ML-DFT-r2SCAN gives MgNiSi2 (Cmcm) a Poisson ratio of 0.29. ML-DFT-r2SCAN gives Al7InBi2Si2 (I4/mmm) a Poisson ratio of 0.31. ML-DFT-r2SCAN predicts that La2InIrO8 (C2/m) has a Poisson ratio of 0.34. ML-r2SCAN+U gives Sr2GaMoO6 (I4/mmm) a Poisson ratio of 0.29. ML-DFT-r2SCAN predicts that Y7Zr6Mn7Si7N12 (C2/m) has a Poisson ratio of 0.21. ML-DFT-r2SCAN predicts that KGd4H3Br8 (I41/a) has a Poisson ratio of 0.27. ML-DFT-r2SCAN predicts that Rh7GeAs2 (Cmmm) has a Poisson ratio of 0.34. ML-DFT-r2SCAN predicts that HfMgNb3Zn3Ga (P-42m) has a Poisson ratio of 0.27.